Neural-network predictions (not first-principles results).

Nb3Pt deposited on zinc oxide (0001)
functional: ML-r²SCAN with HSE06 band edges
remark: this method failed a lab check
barrier height ΦBn: -0.68 eV

Li2TeC2 [No. 143]
functional: ML-r2SCAN meta-GGA
compression modulus: 40.4 GPa

CoIr–silica interface
functional: ML-r2SCAN meta-GGA
remark: a learned potential made the glass; this method failed a lab check
gate electrode EWF: 4.73 eV

La0.5Y0.5GaO3/strontium stannate interface, (001) orientation, at the in-plane lattice constant of SrSnO3
functional: an ML model of a dielectric-dependent hybrid + SOC
remark: this method failed a lab check
valence band lineup (first layer measured from the second layer): 0.60 eV

strontium fluoride (110) (Fm-3m) on a tungsten disulfide (0001) (P6_3/mmc) substrate
functional: ML-r²SCAN+rVV10 with HSE06 band edges
valence band lineup (film measured from the substrate): -3.33 eV

CaMg(CO3)2 [No. 148], Pm incorporated on the Ca sublattice
functional: ML-r²SCAN with HSE06 band edges
remark: further charges may be stable; 4f levels left out
(−1/0) thermodynamic transition level above the valence band edge: 5.67 eV

MgSe2(110) (Pa-3) on a FS(101) (P4_2/mmc) substrate
functional: ML-r²SCAN+rVV10 with HSE06 band edges
valence band lineup (film measured from the substrate): 1.40 eV

ZrNi3 deposited on aluminum antimonide (001)
functional: ML-r²SCAN with HSE06 band edges
remark: this method failed a lab check
barrier height ΦBn: 0.92 eV